These notes report only estimates from a machine-learned model of what the named methods would give, not calculations or measurements. Some random noise has been added.

System: the selenium-phosphorus pair (SeSi–PGe) in zincblende Si0.5Ge0.5 (an ordered alloy); functional: ML-DFT-HSE06; E_bind for neutral pair from neutral constituents (energy cost of separating the pair): about 0.81 eV.
With ML-DFT-HSE06, the neutral-interstitial binding energy for the Al3V complex in silicon-I with an extra hafnium atom between lattice sites attached is about 2.0 eV.
ML-DFT-HSE06 puts the binding energy (positive if they attract) (between neutral defects) for S on the Ge site adjacent to a W interstitial defect in zinc-blende Si₀.₅Ge₀.₅ (F4̄3m, no. 216, an ordered alloy) at 1.0 eV.
Evaluating the interstitial detachment energy (cost of moving the added interstitial far from the cluster, all species neutral) for the defect in diamond cubic Si (Fd3̄m) made by adding interstitial gold to the vacancy-centred In3V cluster with ML-DFT-HSE06 gives about 3.0 eV.
What does ML-DFT-HSE06 give for the incremental interstitial binding energy of diamond cubic Si (Fd-3m) containing the niobium interstitial attached to a monovacancy with three B substituted in its first shell (remark: all defects neutral)? about 4.20 eV.
In the ML-DFT-HSE06 description of a vanadium dopant on a silicon site paired with a lithium dopant on a germanium site in zinc-blende Si0.5Ge0.5 (ordered alloy), the E_bind for neutral defects (isolated defects minus complex) is 3.00 eV.
At the ML-DFT-HSE06 level, the trap binding energy (last interstitial only, all species neutral, positive if trapped) for an interstitial aluminum atom bound to a monovacancy with one Te substituted in its first shell in diamond-cubic Ge (Fd-3m) is 4.9 eV.
The ML-DFT-HSE06 result for the pairing energy (positive = bound) for neutral pair from neutral constituents of the Ti_i–Nb_i complex in Si is 0.9 eV.
Our ML-DFT-HSE06 estimate of the binding energy (positive if they attract) (between neutral defects) for In on Si's site next to Sr on Si's site in diamond cubic Si (Fd-3m) is 1.0 eV.
